Machine-learning estimates, not calculations

[ML-predicted r2SCAN+rVV10] tetragonal BaNb4O6(100)/cubic Mo3Si(110) stack: separation work = 3.5 J/m^2
[ML-predicted r2SCAN+rVV10] hexagonal Ti(0001)/orthorhombic IrSi(011) stack: separation work = 4.7 J/m^2
[ML-predicted r2SCAN+rVV10] cubic LaH2(111)/cubic Ni3Si(110) stack: separation work = 3.1 J/m^2
[ML-predicted r2SCAN+rVV10] rhombohedral CdCl2(0001)/monoclinic PbTi3O7(101) stack: separation work = 0.2 J/m^2
[ML-predicted r2SCAN+rVV10] cubic ScB12(110)/cubic K3OI(110) stack (remark: this method failed a lab check: work of separation): separation work = 1.6 J/m^2
[ML-predicted r2SCAN+rVV10] hexagonal Sc5Ge3(0001)/orthorhombic ZrTe5(010) stack: separation work = 1.9 J/m^2
[ML-predicted r2SCAN+rVV10] tetragonal InGaAs2(100) [zincblende (110)]/hexagonal InGaO3(0001) stack: separation work = 1.3 J/m^2
[ML-predicted r2SCAN+rVV10] trigonal Ta2N(0001)/tetragonal HgCdTe2(001) [zincblende (100)] stack (remark: this method failed a lab check: work of separation): separation work = 2.3 J/m^2
[ML-predicted r2SCAN+rVV10] Fm-3m Ca(111) on Pm-3m Fe4N(111): separation work = 2.6 J/m^2
[ML-predicted r2SCAN+rVV10] orthorhombic HfSi2(021)/cubic Au(110) stack: separation work = 2.6 J/m^2
[ML-predicted r2SCAN+rVV10] hexagonal MoP(0001)/cubic CaO(100) stack (remark: this method failed a lab check: work of separation): separation work = 1.3 J/m^2
[ML-predicted r2SCAN+rVV10] monoclinic Ni3Sn4(001)/tetragonal TaNi2(112) stack: separation work = 3.1 J/m^2
[ML-predicted r2SCAN+rVV10] cubic HfW2(100)/tetragonal Pt2Si(112) stack: separation work = 4.8 J/m^2
[ML-predicted r2SCAN+rVV10] rhombohedral Pt3Te4(0001)/tetragonal IrO2(101) stack: separation work = 0.8 J/m^2
[ML-predicted r2SCAN+rVV10] cubic YB12(100)/cubic FeS2(100) stack (remark: this method failed a lab check: work of separation): separation work = 1.9 J/m^2
[ML-predicted r2SCAN+rVV10] tetragonal Mo2B(001)/tetragonal La2BiO2(101) stack: separation work = 2.3 J/m^2
[ML-predicted r2SCAN+rVV10] Fe(110) on ζ-Fe2N-structured V2C(110) (remark: this method has passed no lab check, and failed one on pairs that react): ideal work of separation (W_sep) = 4.7 J/m^2
[ML-predicted r2SCAN+rVV10] rhombohedral InSe(0001)/hexagonal MoSe2(0001) stack: separation work = 0.3 J/m^2
[ML-predicted r2SCAN+rVV10] cubic CdTe(110)/orthorhombic ZrGeTe4(010) stack: separation work = 0.2 J/m^2
[ML-predicted r2SCAN+rVV10] P63/mmc Ti2GaC(0001) on P63/mmc K3P(0001) (remark: this method failed a lab check: work of separation): separation work = 0.6 J/m^2
[ML-predicted r2SCAN+rVV10] cubic Pd3Sn(111)/hexagonal BeO(0001)B stack (remark: this method failed a lab check: work of separation): separation work = 1.3 J/m^2
[ML-predicted r2SCAN+rVV10] cubic CdSe(110)/tetragonal Cu2CdSiTe4(110) stack: separation work = 0.6 J/m^2
[ML-predicted r2SCAN+rVV10] monoclinic Ni3Sn4(20-1)/hexagonal Nb3Se4(10-10) stack: separation work = 1.4 J/m^2
[ML-predicted r2SCAN+rVV10] R-3m RbHoO2(10-11) on R-3m KNdTe2(10-14): separation work = 0.6 J/m^2